monolayer α-In2Se3 (tetrahedral In down) on Sc(0001); ML-r2SCAN+rVV10 with HSE06 band edges (remark: this method failed a lab check); electron barrier: 0.42 eV
Co1 Ga1 La2 O6 in R-3, rhombohedral; ML-r2SCAN+U; formation energy: -2.83 eV per atom
MnScAlSe3 in Pnma; ML-r2SCAN+rVV10; hole mass: 1.12 m_e
Bi1 Gd1 S3 in Pnma, orthorhombic; ML-HSE06; predicted band gap: 2.28 eV
O1 Pb1 in P2_12_12_1, orthorhombic; ML-HSE06; static dielectric constant: 23.7
junction between strontium zirconate and Pb0.5Ba0.5TiO3, (001) orientation, at the in-plane lattice constant of SrZr0.25Sn0.75O3; an ML model of a dielectric-dependent hybrid + spin-orbit coupling (remark: this method failed a lab check); electron barrier from the first layer into the second: -2.00 eV
Hf7 O16 Zr1 in Cmme, orthorhombic; ML-r2SCAN; hole mass: 1.82 m_e
P4/mmm FeNi(100) on I4/mmm Rb2MgH4(001); ML-r2SCAN+rVV10 (remark: this method failed a lab check); work of separation: 0.86 J/m²
amorphous tungsten zinc oxide (Zn/(W+Zn) = 0.37); ML-r2SCAN+rVV10 (remark: a learned potential made the glass); Young's modulus: 44.0 GPa
Ba3N2 in Ia-3, Y on Ba's site; ML-r2SCAN with HSE06 band edges (remark: further charges may be stable); transition level above valence band (+1/0): 1.18 eV
La1 P3 Zn3 in R-3, rhombohedral; ML-r2SCAN; shear modulus: 43.3 GPa
hexagonal zirconium (0001) with a hexagonal Ti2AlC (0001) overlayer; ML-r2SCAN+rVV10 (remark: this method failed a lab check); work of separation: 3.97 J/m²
Au2 Ni1 O4 Sn1 in C2/c, monoclinic; ML-HSE06; formation energy: -0.91 eV per atom
MgCd4S5 in I-4; ML-HSE06 with spin-orbit coupling where it matters, over all directions; mean electron effective mass: 0.214 electron masses
monoclinic zinc tungstate (010)/orthorhombic SrSi6N8 (010) heterointerface, fit 2; ML-r2SCAN+rVV10 with HSE06 band edges; valence offset (film less substrate): -2.37 eV
F2 Mg1 Mn7 O12 in Pmc2_1, orthorhombic; ML-r2SCAN+U and HSE06; static dielectric constant: 12.0